# Surrogate-model predictions for known or invented materials (not calculations)

* Lu2Ga3Al in Fmmm: ML-r2SCAN R at the reflectance dip 47.8 %